A fitted model's guesses for known or invented materials

With ML-r²SCAN+rVV10, we obtain for monolayer α-In2Se3 (octahedral In down) on VN(100) an unrelaxed work of adhesion of 0.8 J m⁻².
Calculations on Cd(10$\bar{1}$0)/ML BiOI with ML-r²SCAN+rVV10 yield an unrelaxed work of adhesion of 0.3 J m⁻².
Calculations on monolayer WSi2N4 on IrO2(110) with ML-r²SCAN+rVV10 yield an unrelaxed work of adhesion of 0.5 J m⁻².
With ML-r²SCAN+rVV10, we obtain for IrTe$_2$/ML h-BN an unrelaxed work of adhesion of 0.2 J m⁻².